Machine-learning estimates, not calculations

m-zirconium(IV) oxide, Zn-vacancy pair (Zn_Zr–V_O) by surrogate hybrid DFT (HSE06) (remark: shallow levels aren't counted) => (2+/0) defect level above the top of the valence band 0.89 eV
zinc-blende SiGe [F-43m, cubic], Sn incorporated on the Ge sublattice next to vanadium incorporated on the Ge sublattice, an ordered alloy by surrogate hybrid DFT (HSE06) => E_bind (isolated defects minus complex) for Sn_Ge× + vanadium_Ge• → (Sn_Ge-vanadium_Ge)• 0.09 eV
GaN (gallium mononitride) [P6_3mc, hexagonal], Y hopping between interstitial positions, wurtzite, q = +3 by surrogate DFT (r2SCAN) => migration barrier 1.68 eV
HfO2 [P21/c], N migration by the interstitial mechanism, monoclinic, charge -1 by ML-hybrid DFT (HSE06) => migration barrier 2.04 eV
theta-Al2O3 [C2/m], Si on Al's site next to interstitial Co by ML-estimated hybrid DFT (HSE06) (remark: shallow levels aren't counted) => (-/2-) defect level below the bottom of the conduction band 0.04 eV
h-boron nitride [P6_3/mmc, hexagonal], Ge-Nb pair (Ge_B–Nb_B) by surrogate hybrid DFT (HSE06) (remark: shallow levels aren't counted) => donor ionization energy (+/0) 2.68 eV
beta-gallium sesquioxide [C2/m, monoclinic], Zr-Mn pair (Zr_Ga–Mn_i) by ML-hybrid DFT (HSE06) => E_bind (isolated defects minus complex) for Zr_Ga• + Mn_i•• → (Zr_Ga-Mn_i)••• -0.87 eV
wurtzite aluminium nitride [P6_3mc, hexagonal], Mg-Na pair (Mg_Al–Na_Al) by surrogate hybrid DFT (HSE06) (remark: shallow levels aren't counted) => (2-/3-) defect level above the top of the valence band 2.58 eV
Ag [Fm-3m], Ba migration by the vacancy mechanism, fcc, on Ag's site, paired with a vacancy of Ag by estimated DFT (r2SCAN) => migration barrier 1.14 eV
4H-SiC [P63mc], Be on Si's site next to vanadium (V, which isn't a vacancy) on Si's site by ML-hybrid DFT (HSE06) (remark: shallow levels aren't counted) => (2-/3-) defect level above the top of the valence band 3.12 eV
HfZrO4 (hafnium zirconate) [Pc, monoclinic], W-Cr pair (W_Zr–Cr_i), an ordered alloy by estimated hybrid DFT (HSE06) => E_bind (isolated defects minus complex) for W_Zr•• + Cr_i••• → (W_Zr-Cr_i)••••• -0.54 eV
GeO2 [P42/mnm], B migration by the interstitial mechanism, rutile, charge -1 by surrogate DFT (r2SCAN) => migration barrier 1.61 eV
diamond cubic Si [Fd-3m], Au on Si's site next to Zr on Si's site by ML-estimated hybrid DFT (HSE06) (remark: shallow levels aren't counted) => acceptor ionization energy (0/-) 0.61 eV
α-tin(II) oxide, F-Fe pair (F_O–Fe_i) by estimated hybrid DFT (HSE06) => E_bind (isolated defects minus complex) for neutral defects 0.12 eV
anatase titanium(IV) oxide, Sc-Se pair (Sc_Ti–Se_O) by ML-hybrid DFT (HSE06) => E_bind (isolated defects minus complex) for neutral defects 0.9 eV
quartz (silicon(IV) oxide) [P3_221, trigonal], Ga-Sn pair (Ga_O–Sn_Si) by ML-hybrid DFT (HSE06) => E_bind (isolated defects minus complex) for Ga_O′ + Sn_Si× → (Ga_O-Sn_Si)′ 1.14 eV